Surrogate-model predictions for materials that may not exist (not calculations)

1. rhombohedral La(HCO2)3 (No. 160): ML-r2SCAN ε_inf 2.88
2. triclinic ZnGa2HfS6 (No. 2): ML-r2SCAN ε∞ (r2SCAN) 6.16
3. monoclinic Hf2Cu3MoAs2O15 (No. 14): ML-r2SCAN and HSE06 ε_inf 4.28
4. IrAsSe (P213): ML-r2SCAN ε∞ (r2SCAN) 15.1
5. tetragonal MnFeTe2 (No. 115): ML-r2SCAN ε∞ (r2SCAN) 9.3
6. thenardite-type Cd2SiO4: ML-HSE06 ε_inf 3.46
7. monoclinic Zn3Sb2O8 (No. 15): ML-HSE06 ε_inf 3.61
8. orthorhombic RbKAgSeF (No. 36): ML-r2SCAN ε∞ (r2SCAN) 4.27
9. Ba3Li6BeSb4Te13 (P-3m1): ML-r2SCAN and r2SCAN+rVV10 ε_inf 11.2
10. orthorhombic La2SnOsPb2O8 (No. 64): ML-HSE06 ε_inf 5.61
11. CeYGe6N10 (P213): ML-r2SCAN ε_inf 5.76
12. Li3Y4AgTe6Se2 (P21): ML-r2SCAN ε_inf 7.33
13. triclinic Ag2V(TeO4)F3 (No. 2): ML-r2SCAN+U and HSE06 ε_inf 3.97
14. triclinic Mg2Cd3TeS4 (No. 1): ML-r2SCAN and HSE06 ε_inf 4.95
15. monoclinic SrBa3O4 (No. 12): ML-r2SCAN ε∞ (r2SCAN) 3.83
16. ZnMnSb2O6 (Pmc21): ML-HSE06, on the structure from r2SCAN+U ε_inf 4.28
17. monoclinic Sr6SeS5 (No. 12): ML-r2SCAN and r2SCAN+rVV10 ε_inf 4.39
18. orthorhombic K5MnO4 (No. 31): ML-r2SCAN+U and HSE06 ε_inf 2.87
19. orthorhombic TlCu3ZnS3 (No. 25): ML-r2SCAN ε∞ (r2SCAN) 8.9
20. MgSb2O6 (P-31m): ML-r2SCAN ε_inf 3.53
21. NaIrF7 (Pnma): ML-PBEsol+U ε_inf 2.69
22. triclinic Be7Al15InSn7P30 (No. 2): ML-r2SCAN ε∞ (r2SCAN) 8.7
23. orthorhombic Ba2GeO3 (No. 71): ML-HSE06 ε_inf 4.44
24. monoclinic Sr2SiTaO6 (No. 11): ML-r2SCAN+U and HSE06 ε_inf 4.12